ML-DFT (r2SCAN) gives Mn3CuGe2 [No. 194] a plasma energy ħω_p of 3.55 eV.
ML-r2SCAN+rVV10 with HSE06 band edges predicts that BaAu2P4(001) (Fddd) grown on AlNbO4(001) (C2/m) has a band offset VBM(BaAu2P4) − VBM(AlNbO4) of 4.01 eV.
ML-r2SCAN+rVV10 gives a-Sr0.77B0.23O1.11 (remark: a learned potential made the glass) a ΔE_f of -2.99 eV per atom.
ML-r2SCAN+rVV10 with HSE06 band edges gives CsCuO(100) (Cmcm) grown on In2O3(100) (Ia-3) a band offset VBM(CsCuO) − VBM(In2O3) of 2.41 eV.